Surrogate-model predictions

[ML-HSE06] 4H-SiC (P6₃mc, No. 186), defect pair of a Co interstitial defect and Ga incorporated on the Si sublattice: binding energy (positive if they attract) (Ga_Si(-1) + Co_i(+1) → Ga_Si–Co_i(0)) = 0.75 eV
[surrogate HSE06] MgO, defect pair of In incorporated on the Mg sublattice and Hf incorporated on the Mg sublattice: binding energy (positive if they attract) (Hf_Mg(+1) + In_Mg(+1) → Hf_Mg–In_Mg(+2)) = -0.36 eV
[estimated HSE06] InGaZnO₄ (P2/m, No. 10), defect pair of an O interstitial and Y incorporated on the Zn sublattice, compositionally ordered alloy: binding energy (positive if they attract) (Fermi level at mid-gap) = 0.26 eV
[ML-estimated HSE06] alpha-Al2O3 (R-3c), P on O's site next to W on Al's site (remark: shallow levels aren't counted): transition level above valence band (+2/+1) = 3.4 eV
[ML-predicted HSE06] diamond cubic Si (Fd-3m), interstitial Cl next to interstitial F (remark: shallow levels aren't counted): transition level above valence band (+2/0) = 0.22 eV
[ML-predicted HSE06] HfZrO₄ (Pc, No. 7), defect pair of Na incorporated on the Hf sublattice and C incorporated on the O sublattice, compositionally ordered alloy: binding energy (positive if they attract) (Fermi level at the conduction band's bottom) = -1.52 eV
[ML-predicted HSE06] ferroelectric orthorhombic HfO₂, defect pair of In incorporated on the Hf sublattice and Ca incorporated on the Hf sublattice: binding energy (positive if they attract) (Fermi level at the conduction band's bottom) = -0.28 eV
[estimated HSE06] tetragonal rutile SnO₂, defect pair of Se incorporated on the O sublattice and Ge incorporated on the Sn sublattice (remark: shallow levels aren't counted): transition level above valence band (+2/0) = 1.15 eV
[ML-HSE06] β-Ga2O3 (C2/m), Ca on Ga's site next to P on O's site (remark: shallow levels aren't counted): transition level above valence band (+4/+2) = 1.81 eV
[estimated HSE06] Y2O3 (Ia-3), B migration by the interstitial mechanism, bixbyite, charge +3: migration barrier = 2.07 eV
[surrogate r2SCAN] garnet Y₃Al₅O₁₂ (Ia3̄d, No. 230), Nbᵢ diffusion, charge state +1: migration barrier = 1.19 eV
[ML-estimated HSE06] hexagonal GeO₂, defect pair of Y incorporated on the Ge sublattice and Se incorporated on the O sublattice: binding energy (positive if they attract) (Se_O(0) + Y_Ge(-1) → Se_O–Y_Ge(-1)) = 0.22 eV
[ML-predicted HSE06] GaN, defect pair of Nb incorporated on the Ga sublattice and I incorporated on the N sublattice: binding energy (positive if they attract) (between neutral defects) = 0.82 eV
[ML-predicted HSE06] rhombohedral LaAlO₃, defect pair of a Mn interstitial defect and a Cr interstitial defect (remark: shallow levels aren't counted): transition level above valence band (+1/0) = 4.07 eV
[estimated HSE06] wurtzite AlN (P63mc), Br on N's site next to Si on N's site: binding energy (positive if they attract) (Fermi level at mid-gap) = 1.22 eV
[estimated HSE06] HfSiO4 (I41/amd), Re on Si's site next to interstitial N: binding energy (positive if they attract) (Re_Si(+2) + N_i(0) → Re_Si–N_i(+2)) = 1.57 eV
[estimated HSE06] beta-Si₃N₄ (P6₃/m, No. 176), defect pair of a Fe interstitial defect and Si on the N site: binding energy (positive if they attract) (between neutral defects) = 2.2 eV
[ML-estimated HSE06] Si2N2O (Cmc21), In on Si's site next to N on O's site: binding energy (positive if they attract) (In_Si(0) + N_O(+1) → In_Si–N_O(+1)) = 1.43 eV
[ML-HSE06] C (Fd-3m), Si on C's site next to interstitial F: binding energy (positive if they attract) (Fermi level at the conduction band's bottom) = -0.22 eV
[surrogate r2SCAN] TiO2 (I41/amd), Mn migration by the vacancy mechanism, anatase, on Ti's site, paired with a vacancy of Ti, charge -1: migration barrier = 2.38 eV
[ML-predicted HSE06] ZnTe (F-43m), Ga on Zn's site next to Li on Zn's site: binding energy (positive if they attract) (Fermi level at the valence band's top) = 0.38 eV
[surrogate HSE06] Ge, defect pair of an O interstitial defect and a Cl interstitial defect: binding energy (positive if they attract) (between neutral defects) = 0.51 eV
[ML-estimated HSE06] AlAs, defect pair of Re incorporated on the Al sublattice and Be incorporated on the Al sublattice: binding energy (positive if they attract) (Fermi level at the valence band's top) = 0.64 eV
[estimated HSE06] alpha-quartz SiO₂, defect pair of a vanadium interstitial defect and P incorporated on the Si sublattice (remark: shallow levels aren't counted): transition level below conduction band (0/-1) = 1.14 eV